This document contains no calculations or measurements, only machine-learned estimates of what each named method would give. Some random noise has been added.

The short answer is that the estimated DFT-HSE06 binding energy (positive if they attract) (between neutral defects) for Ni on In's site next to P on O's site in bixbyite In2O3 (Ia-3) is 1.74 eV.
For the binding energy of the complex (neutral pair from neutral constituents, positive = bound) for the (Zn(Si)–O(i)) defect complex in quartz (SiO2) (P3221), the estimated DFT-HSE06 value is 2.4 eV.
Next is a Cl_i-As_N pair in alpha-GaN, where estimated DFT-HSE06 puts the pairing energy for neutral defects (isolated defects minus complex) at about 0.5 eV.
Method: estimated DFT-HSE06; property: binding energy; structure: an added O atom on top of the layer next to an extra Ni atom on the monolayer in ML WS₂ (remark: all defects neutral); value: about 1.06 eV.
With the estimated DFT-HSE06 functional, the E_b (neutral defects, isolated defects minus complex) for Cu in an interstitial position adjacent to a Cd-for-Zn substitution in zinc-blende ZnS (#216) works out to about 1.15 eV.
The binding energy Eb for neutral pair from neutral constituents (isolated defects minus complex) for N at the O position adjacent to W at the Ga position in IGZO (P2/m, modeled as an ordered alloy), according to estimated DFT-HSE06, is about 1.96 eV.
In the case of phosphorus at the selenium position adjacent to tellurium at the selenium position in zinc monoselenide (ZnSe), the binding energy (positive if they attract) (between neutral defects) from estimated DFT-HSE06 is 0.67 eV.
Estimated DFT-HSE06 puts the binding energy of the complex for neutral defects (positive if bound) for a Mn_Al-P_As pair in zinc blende aluminum arsenide at 0.6 eV.
Estimated DFT-HSE06 binding energy E_b (positive = bound) for neutral defects for Mn on Zn's site next to Nb on Zn's site in ZnTe (F-43m): 1.2 eV.
